{"formula": "(110) tetragonal B2 Ge1 Mg2 Rh5 surface", "sg": "P4/mbm, No. 127", "xc": "ML-r2SCAN meta-GGA", "surface formation energy [J/m²]": 1.91}